FeAg7P4O16 (space group Cmcm), (011) surface; ML-DFT (r2SCAN); surface energy σ 0.52 J m⁻²
GaSiAsO5 (space group C2/c), interstitial As; ML-hybrid DFT (HSE06) (remark: further charges may be stable); charge-state transition level (0/-1) referenced to the VBM 3.05 eV
Hf2Ru(1 1 0) slab (space group I4/mmm); ML-DFT (PBEsol); WF 4.23 eV
La0.5Bi0.5ScO3/Ba0.5Sr0.5TiO3 on KTa0.75Nb0.25O3(001); an ML model of a dielectric-dependent hybrid + spin-orbit coupling (remark: this method failed a lab check); valence band discontinuity ΔEv (positive if higher in La0.5Bi0.5ScO3) 0.62 eV
Ga2MoO6 (space group C2); ML-r2SCAN+U; K0 27.9 GPa
glassy Ge-Ga-Te-Se (25 at.% Ga, 24 at.% Te and 11 at.% Se, balance Ge); an ML model of a learned potential; volumetric mass density 4.98 g cm⁻³
Ta24VW7(0 1 1) slab (space group Fmmm); ML-DFT (r2SCAN); surface energy σ 3.03 J m⁻²
CsLi3ScO8 (space group R-3); ML-DFT (r2SCAN); effective mass of electrons 7.9 m0
Zr4GaPd3Po4 (space group P-42m); ML-DFT (r2SCAN); enthalpy of formation -0.62 eV atom⁻¹
glassy Mg-Si-La-O (cation ratio Mg:Si:La = 48:39:13); ML-DFT (r2SCAN) (remark: a learned potential made the glass); static dielectric constant 9.9
double-layer MgNbSe4; ML-r2SCAN+rVV10 (remark: this method failed a lab check); work of separation 0.345 J m⁻²
AsGaSe4 (space group C2/c); ML-r2SCAN+rVV10; enthalpy of formation -0.26 eV atom⁻¹